# Neural-network predictions for real and hypothetical materials (not simulated directly)

Q: What does ML-r2SCAN with HSE06 band edges give for interstitial O in Zn2CaO3 (Imm2) (remark: further charges may be stable)?
A: The acceptor ionization energy (0/1-) is 2.11 eV.

Q: What does ML-DFT-r2SCAN give for orthorhombic Hf₄AlC₂ (Cmcm)?
A: The ρ(300 K) is 33.0 uOhm cm.

Q: What does ML-DFT-r2SCAN give for monoclinic Li₃SnTi₂Te₆ (C2/m)?
A: The heat of formation is -0.84 eV/atom.

Task: estimate the ML-DFT-r2SCAN result for a-SiO₂-ZrO₂-Al₂O₃ (molar ratio 87:9.3:3.6) (remark: a learned potential made the glass).
Answer: DC dielectric constant 4.56

Q: What does ML-r2SCAN with hybrid band edges give for an a-Al₀.₇Pr₀.₃O₁.₅/4H-SiC stack (remark: a learned potential made the glass; this method failed a lab check; 4f levels left out)?
A: The conduction band offset ΔEc (positive if lower in 4H-SiC) is 0.90 eV.

Q: What does ML-r2SCAN+U give for monoclinic Rb₄NaPu₃O₁₂ (C2/m)?
A: The heat of formation is -2.44 eV/atom.

Q: What does ML-DFT-r2SCAN give for the (100) surface of Sr2BN2Br (Pnma)?
A: The ionization potential (IP) is 4.38 eV.

Q: What does ML-DFT-r2SCAN give for monoclinic Y₃InGa₂SiO₁₁ (P2/c)?
A: The heat of formation is -2.98 eV/atom.

Task: estimate the ML-r2SCAN with HSE06 band edges result for a vacancy on the boron sublattice (V_B) in orthorhombic TbCrB₄ (Pbam) (under the most favorable growth conditions for the defect) (remark: further charges may be stable).
Answer: formation energy for EF in the middle of the band gap 2.34 eV

Task: estimate the ML-DFT-r2SCAN result for monoclinic Y₆Sc₄Al₁₅Ir₂₀ (P2/m).
Answer: Drude plasma frequency 3.26 eV

Q: What does ML-HSE06 with spin–orbit coupling give for the junction between Al₀.₁₂₅Ga₀.₈₇₅As₀.₅₆₂₅Sb₀.₄₃₇₅ and Al₀.₇₅Ga₀.₂₅As₀.₉₃₇₅Sb₀.₀₆₂₅, strained to Al₀.₃₇₅Ga₀.₆₂₅Sb (110) (remark: this method failed a lab check)?
A: The conduction band offset ΔEc (positive if lower in Al₀.₁₂₅Ga₀.₈₇₅As₀.₅₆₂₅Sb₀.₄₃₇₅) is 0.30 eV.

Task: estimate the ML-DD-RSH-CAM with spin-orbit coupling result for orthorhombic LaSBr (Pbca).
Answer: predicted bandgap 4.18 eV

Task: estimate the ML-r2SCAN+rVV10 result for Sb(0001) on Hf-ended HfB2(0001) (aluminium diboride structure) (remark: this method failed a lab check).
Answer: ideal work of separation 1.97 J/m²

Task: estimate the ML-r2SCAN+rVV10 with HSE06 band edges result for monolayer WS2 on Tl(10-10) (remark: this method failed a lab check).
Answer: Schottky barrier to the conduction band 0.32 eV

Q: What does ML-DFT-r2SCAN give for trigonal LaNiClO₆ (P312)?
A: The bulk modulus B0 is 132 GPa.

Task: estimate the ML-HSE06 with spin–orbit coupling result for the junction between InₓGa₁₋ₓP (x = 0.75) and AlₓGa₁₋ₓAs (x = 0.375), strained to In₀.₀₆₂₅Al₀.₉₃₇₅As (001) (remark: this method failed a lab check).
Answer: conduction band offset ΔEc (positive if lower in In₀.₇₅Ga₀.₂₅P) 0.34 eV